Task: estimate the ML-r2SCAN result for a (0001)-oriented surface of ScOF (space group #166) (from the bulk band edges).
Answer: ionization potential 7.6 eV

Q: What does ML-HSE06 give for a (11-26)-oriented surface of CdGaSbS (space group #160) (from the bulk band edges)?
A: The ionization potential is 5.0 eV.

Q: What does ML-r²SCAN+rVV10 give for a (101)-oriented surface of Ba2SrBi3H3S6 (space group #72) (from the bulk band edges)?
A: The ionization potential is 4.9 eV.

Q: What does ML-HSE06 give for the (100) surface of Cs3BiSe3 (space group P213) (from the bulk band edges)?
A: The ionization potential is 4.3 eV.

Task: estimate the ML-HSE06 result for the (100) surface of Bi2CaO4 (space group C2/m) (from the bulk band edges).
Answer: ionization potential 5.2 eV

Q: What does ML-r2SCAN give for a (100)-oriented surface of Ag3AsS4 (space group #31) (from the bulk band edges)?
A: The ionization potential is 5.8 eV.

Task: estimate the ML-HSE06 result for a (100)-oriented surface of Mg3Zn7Cd3PtS14 (space group #22) (from the bulk band edges).
Answer: ionization potential 5.9 eV

Task: estimate the ML-HSE06 result for a (104)-oriented surface of DyBi2O4Cl (space group #123) (from the bulk band edges) (remark: 4f levels left out).
Answer: ionization potential 6.5 eV